* Mn3Zn11 (#65): ML-r2SCAN heat of formation -0.06 eV per atom
* ZrRuSi/6H-SiC(0001): ML-r2SCAN with HSE06 band edges (remark: this method failed a lab check) Schottky barrier to the conduction band 0.94 eV
* ordered Sc0.75Al0.25N (#8), v_Sc defect: ML-HSE06 (remark: further charges may be stable) trap level Et − Ev (0/+1) 1.25 eV
* amorphous Al57Bi27Ga16 oxide: ML-r2SCAN+rVV10 (remark: a learned potential made the glass) density (d) 5.41 g/cm^3
* bcc Ta, Rh in dilute solid solution: ML-r2SCAN dissolution energy from the elemental solute -1.49 eV
* IrTi2S4 (#12), Ir/Ti site exchange, charge: 0: ML-r2SCAN site-exchange energy for two neighboring atoms 1.17 eV
* β-Ga1.75In0.25O3/β-Al1.25In0.25Ga0.5O3 heterojunction (substrate: β-Al1.5Ga0.5O3(001)): an ML model of a dielectric-dependent hybrid + spin-orbit coupling (remark: this method failed a lab check) electron barrier from the first layer into the second layer 0.91 eV
* Ga3BiAs2F24 (P-1): ML-HSE06 predicted band gap Eg 5.51 eV
* PdGeO4 (#9): ML-r2SCAN+U bulk modulus B 166 GPa
* AgZn14Ga (Amm2): ML-r2SCAN bulk modulus B 85 GPa
* SrLaAsS (#160): ML-r2SCAN+rVV10 electron effective mass 0.37 m_0
* amorphous NbTiGeSiOx (Nb:Ti:Ge:Si = 51:18:16:15): ML-r2SCAN+rVV10 (remark: a learned potential made the glass) density (d) 3.82 g/cm^3
* (10-1) C16H15NO3S2 surface (#2), from the bulk band edges: ML-HSE06 ionization energy 5.63 eV
* (11-1) In4Si7Ge4 surface (#1): ML-r2SCAN specific surface energy 0.99 J m⁻²
* PbTiO4 (#10): ML-r2SCAN high-frequency dielectric constant ε∞ (r2SCAN) 6.51
* ScN(100) (Fm-3m)/BSb(100) (F-43m) junction: ML-r2SCAN+rVV10 (remark: this method failed a lab check) work of separation per unit area 1.29 J m⁻²